At the ML-DFT-r2SCAN level, tetragonal intermetallic La8Ir5Pt in I-4, No. 82 shows a shear modulus of 19.7 GPa.
At the ML-r2SCAN+rVV10 level, Fdd2 PtF4(010) on P21/c TaON(100), fit 2 (remark: this method failed a lab check) shows a work of separation of 1.52 J/m².